Estimates, from a fitted model

compound | ML-estimated band gap energy [eV]
La₀.₅₈Y₀.₄₂H₃: 2.21
Tl0.92Rb0.08ErSe2: 1.52
SiBi₁₁.₈₈Y₀.₁₂O₂₀: 3.26
Sr₀.₆Ga₀.₂Mn₀.₈P₀.₄: 0.71
Rb0.94K0.06Au3Se2: 1.80
KY(WO3)2: 0.87
Cu₂Fe(AsO₄)₂: 2.36
Ba2Zn0.006Cd0.194B2S5.2: 3.40